# Machine-learning estimates for known or invented materials

We ran ML-r2SCAN+rVV10 shifted to the HSE06 gap on Ca7SnP6 (space group No. 72) and found that its birefringence at long wavelengths is 0.068. We ran ML-r2SCAN shifted to the HSE06 gap on PbZr(AsO4)2 (space group No. 12) and found that its birefringence at long wavelengths is 0.066. We ran ML-r2SCAN+rVV10 shifted to the HSE06 gap on ZnSbO2F (space group No. 1) and found that its birefringence at long wavelengths is 0.102. When NbSeCl (space group No. 160) is calculated with ML-r2SCAN+rVV10 shifted to the HSE06 gap, the birefringence at long wavelengths is 0.73. When Dy3SbS3 (space group R32) is calculated with ML-r2SCAN shifted to the HSE06 gap, the birefringence at long wavelengths is 0.154. When Bi2CuRuO6 (space group No. 14) is calculated with ML-r2SCAN shifted to the HSE06 gap, the birefringence at long wavelengths is 0.34. When Bi2CaPdO6 (space group No. 14) is calculated with ML-r2SCAN shifted to the HSE06 gap, the birefringence at long wavelengths is 0.119. We ran ML-r2SCAN+rVV10 shifted to the HSE06 gap on C19H11I2NO (space group No. 2) and found that its birefringence at long wavelengths is 0.62. We ran ML-r2SCAN shifted to the HSE06 gap on Rb3TlV2O8 (space group P-3m1) and found that its birefringence at long wavelengths is 0.041. We ran ML-r2SCAN shifted to the HSE06 gap on cadmium thiogallate (space group No. 14) and found that its birefringence at long wavelengths is 0.033. We ran ML-r2SCAN shifted to the HSE06 gap on CaMnHf2Se6 (space group P212121) and found that its birefringence at long wavelengths is 0.138. When MgSb (space group No. 14) is calculated with ML-r2SCAN+rVV10 shifted to the HSE06 gap, the birefringence at long wavelengths is 0.59. We ran ML-r2SCAN+U shifted to the HSE06 gap on BaV4O9 (space group No. 13) and found that its birefringence at long wavelengths is 0.238. We ran ML-r2SCAN+rVV10 shifted to the HSE06 gap on CaTe3S6 (space group No. 36) and found that its birefringence at long wavelengths is 0.60. We ran ML-r2SCAN shifted to the HSE06 gap on Ca2Cu2TeO6Br2 (space group P21/c) and found that its birefringence at long wavelengths is 0.099. We ran ML-r2SCAN+U shifted to the HSE06 gap on MgCoTi3O8 (space group No. 8) and found that its birefringence at long wavelengths is 0.075. We ran ML-r2SCAN+U shifted to the HSE06 gap on CsCrF4 (space group No. 13) and found that its birefringence at long wavelengths is 0.0209. We ran ML-r2SCAN+rVV10 shifted to the HSE06 gap on Y5Ge4Se14 (space group P1) and found that its birefringence at long wavelengths is 0.096. When NaPdF4 (space group No. 14) is calculated with ML-r2SCAN shifted to the HSE06 gap, the birefringence at long wavelengths is 0.191. When ordered Cs0.5Rb0.5NbAs2O8 (space group No. 9) is calculated with ML-r2SCAN shifted to the HSE06 gap, the birefringence at long wavelengths is 0.0224. We ran ML-r2SCAN shifted to the HSE06 gap on CaPbF6 (space group R-3) and found that its birefringence at long wavelengths is 0.0066. When CuZnVO4 (space group No. 82) is calculated with ML-r2SCAN shifted to the HSE06 gap, the birefringence at long wavelengths is 0.170. We ran ML-r2SCAN+rVV10 shifted to the HSE06 gap on V3I3F2 (space group No. 1) and found that its birefringence at long wavelengths is 0.152. When Cs2Tl2Se3 (space group C2/m) is calculated with ML-r2SCAN+rVV10 shifted to the HSE06 gap, the birefringence at long wavelengths is 0.77. We ran ML-r2SCAN+rVV10 shifted to the HSE06 gap on GeSe (space group Imma) and found that its birefringence at long wavelengths is 0.70. When Ba6Ca2GaSbTe3S8 (space group No. 63) is calculated with ML-r2SCAN+rVV10 shifted to the HSE06 gap, the birefringence at long wavelengths is 0.085. We ran ML-r2SCAN+rVV10 shifted to the HSE06 gap on Fr3H2I (space group P-3m1) and found that its birefringence at long wavelengths is 0.0070. We ran ML-r2SCAN shifted to the HSE06 gap+SOC on BiScNb2O8 (space group No. 164) and found that its birefringence at long wavelengths is 0.083. When Rb3Ac2NpS6 (space group No. 12) is calculated with ML-r2SCAN+rVV10 shifted to the HSE06 gap, the birefringence at long wavelengths is 0.136. When VGaO4 (space group No. 82) is calculated with ML-r2SCAN shifted to the HSE06 gap, the birefringence at long wavelengths is 0.0059. We ran ML-r2SCAN+rVV10 shifted to the HSE06 gap on C7H10B3FNO12P3 (space group No. 2) and found that its birefringence at long wavelengths is 0.165. We ran ML-r2SCAN+U shifted to the HSE06 gap on Mn2Cr3O12 (space group No. 14) and found that its birefringence at long wavelengths is 0.055.